| Crystal | Functional | Unrelaxed work of separation [J/m²] |
|---|---|---|
| ML PbI2/Au(111) | ML-r²SCAN+rVV10 | 0.40 |
| ML ZrS3/Cu3Au(111) | ML-r²SCAN+rVV10 | 1.08 |
| ML SnS2/As(0001) | ML-r²SCAN+rVV10 | 0.30 |
| ML HfSe2/Ru(10-11) | ML-r²SCAN+rVV10 | 1.45 |
| ML BiOBr/Ru(10-10) | ML-r²SCAN+rVV10 | 0.71 |
| monolayer PbI2 on NbC(100) | ML-r²SCAN+rVV10 | 0.35 |
| ML WSSe (Se side down)/PtTe | ML-r²SCAN+rVV10 | 0.33 |
| ML MoSSe (Se side down)/Ni(100) | ML-r²SCAN+rVV10 | 1.45 |
| monolayer HfSe2 on Cr(100) | ML-r²SCAN+rVV10 | 2.44 |
| ML α-In2Se3 (tetrahedral In down)/Fe(110) | ML-r²SCAN+rVV10 | 3.77 |
| monolayer BiOI on Tl(10-10) | ML-r²SCAN+rVV10 | 0.32 |
| ML ZrSe2/Ir(100) | ML-r²SCAN+rVV10 | 1.80 |